Estimated by a model fitted to DFT

ML-estimated r²SCAN+rVV10 run on TiB₂(10-12)/Ni₃Si(100) junction finished: W_sep = 4.98 J m⁻²
ML-estimated r²SCAN+rVV10 run on Nb₃Sn(100)/NdSe₂(100) junction (remark: this method failed a lab check: work of separation) finished: W_sep = 1.92 J m⁻²
ML-estimated r²SCAN+rVV10 run on P6/mmm LaCu2(10-11) on Pnnm FeAs2(010) (remark: this method failed a lab check: work of separation) finished: W_sep = 2.28 J m⁻²
ML-estimated r²SCAN+rVV10 run on Th(100)/ScTaO₄(110) junction (remark: this method failed a lab check: work of separation) finished: W_sep = 1.36 J m⁻²
ML-estimated r²SCAN+rVV10 run on ZrN(110) covered by Ca(111) (remark: this method has passed no lab check, and failed one on pairs that react) finished: W_sep = 2.45 J m⁻²
ML-estimated r²SCAN+rVV10 run on Mo₂C(101)/KSmS₂(0001) junction (remark: this method failed a lab check: work of separation) finished: W_sep = 0.83 J m⁻²
ML-estimated r²SCAN+rVV10 run on C2/m TaTe2(20-1) on Pnma BiCuS2(001) (remark: this method failed a lab check: work of separation) finished: W_sep = 0.43 J m⁻²
ML-estimated r²SCAN+rVV10 run on Pd(100)/SrCu₂O₂(101) junction (remark: this method failed a lab check: work of separation) finished: W_sep = 1.42 J m⁻²
ML-estimated r²SCAN+rVV10 run on R-3m Y2C(0001) on P-3m1 PtTe2(0001) finished: W_sep = 1.98 J m⁻²
ML-estimated r²SCAN+rVV10 run on P4/mmm MnPt(101) on P-3m1 Ta2C(01-11) finished: W_sep = 3.69 J m⁻²
ML-estimated r²SCAN+rVV10 run on Nb₄O₅(100)/Cu₃VSe₄(110) junction (remark: this method failed a lab check: work of separation) finished: W_sep = 1.59 J m⁻²
ML-estimated r²SCAN+rVV10 run on Fm-3m Al(100) on I-42d CuGaSe2(110) (remark: this method failed a lab check: work of separation) finished: W_sep = 0.93 J m⁻²
ML-estimated r²SCAN+rVV10 run on Mo(110)/ferroelectric orthorhombic ZrO₂(110) junction (remark: this method failed a lab check: work of separation) finished: W_sep = 1.98 J m⁻²
ML-estimated r²SCAN+rVV10 run on Er(10-11)/ZrN(100) junction finished: W_sep = 2.41 J m⁻²
ML-estimated r²SCAN+rVV10 run on TiSb₂(101)/K(110) junction finished: W_sep = 0.97 J m⁻²
ML-estimated r²SCAN+rVV10 run on Fm-3m ScAs(100) on F-43m ZnS(100) (remark: this method failed a lab check: work of separation) finished: W_sep = 1.2 J m⁻²
ML-estimated r²SCAN+rVV10 run on F-43m InAs(110) on I-42d CdSnAs2(101) finished: W_sep = 0.73 J m⁻²
ML-estimated r²SCAN+rVV10 run on R-3m BaNiF6(11-20) on Fddd RuGa2(010) finished: W_sep = 2.35 J m⁻²
ML-estimated r²SCAN+rVV10 run on YNi₂(111)/V(100) junction finished: W_sep = 3.39 J m⁻²
ML-estimated r²SCAN+rVV10 run on CaO(100)/SiO₂(001) (P4₁2₁2) junction finished: W_sep = 2.56 J m⁻²
ML-estimated r²SCAN+rVV10 run on Pnma IrSi(101) on Fm-3m HfN(100) finished: W_sep = 2.79 J m⁻²
ML-estimated r²SCAN+rVV10 run on Cmcm HfSi2(010) on Pm-3n Mo3Ge(100) finished: W_sep = 4.85 J m⁻²
ML-estimated r²SCAN+rVV10 run on fcc Co(110)/Sn(100) junction finished: W_sep = 2.87 J m⁻²
ML-estimated r²SCAN+rVV10 run on SrF₂(111) covered by CuZn(110) (remark: this method failed a lab check: a work of adhesion's change between two substrates) finished: W_sep = 0.39 J m⁻²
ML-estimated r²SCAN+rVV10 run on LuRh₂(110)/CaF₂(110) junction (remark: this method failed a lab check: work of separation) finished: W_sep = 1.08 J m⁻²
ML-estimated r²SCAN+rVV10 run on Ho(0001)/TaP(101) junction finished: W_sep = 3.95 J m⁻²
ML-estimated r²SCAN+rVV10 run on ErMg(100)/Pt₂Si₃(10-10) junction finished: W_sep = 3.25 J m⁻²
ML-estimated r²SCAN+rVV10 run on Nb₂Se₃(10-1)/TaON(100) junction (remark: this method failed a lab check: work of separation) finished: W_sep = 0.54 J m⁻²
ML-estimated r²SCAN+rVV10 run on R-3 BiI3(0001) on Pmn21 Cu2CdSiS4(010) finished: W_sep = 0.24 J m⁻²
ML-estimated r²SCAN+rVV10 run on Cu(110)/Cu₂WS₄(001) junction (remark: this method failed a lab check: work of separation) finished: W_sep = 0.95 J m⁻²
ML-estimated r²SCAN+rVV10 run on Zr-ended CaZrO₃(010) covered by Pt(001) (remark: this method failed a lab check: a work of adhesion's change between two substrates) finished: W_sep = 1.85 J m⁻²
ML-estimated r²SCAN+rVV10 run on In(101)/Cr₂O₃(0001) junction (remark: this method failed a lab check: work of separation) finished: W_sep = 1.33 J m⁻²